A fitted model's guesses for real and hypothetical materials (not simulated directly):

| Crystal | Symmetry | Case | Functional | Remark | Result |
|---|---|---|---|---|---|
| NdRhO3 | Pnma | (010) surface, from the bulk band edges | ML-HSE06 | 4f levels left out | ionization energy 6.51 eV |
| Rb4Mg3Cl10 | I4/mmm | - | ML-r2SCAN+rVV10 | - | predicted band gap 5.41 eV |
| tantalum (Ta) | No. 194 | dilute Cu solute | ML-r2SCAN | - | heat of solution from its element 0.57 eV |
| Mo3Ge(110)/tetragonal BaTiO3(110) stack | - | - | ML-r2SCAN+rVV10 | this method failed a lab check | work of separation 2.11 J/m² |
| Pt3Rh3Zr2 | No. 225 | - | ML-r2SCAN | - | bulk modulus 238 GPa |
| CoPO4 | Cc | - | ML-HSE06, on the structure from r2SCAN+U | - | electronic permittivity in HSE06 2.97 |
| SrNi2As2 | I4/mmm | (001) surface | an ML model of the study of adsorption in HSE06 (starting from r2SCAN's structures) | - | adsorption energy of CO by HSE06 -0.61 eV |
| Pt3Sn7 | Im-3m | neutral Pt vacancy, Pt-rich | ML-r2SCAN | - | defect formation energy 1.99 eV |